{"formula": "rhombohedral LiCoO2(0001)/orthorhombic Ag2SeO4(001) heterointerface", "xc": "ML-r2SCAN+rVV10 with HSE06 band edges", "valence offset (film less substrate) [eV]": 0.03}
{"formula": "GdOCl", "sg": "Pmmn", "xc": "ML-r2SCAN and r2SCAN+rVV10", "static dielectric constant": 9.9}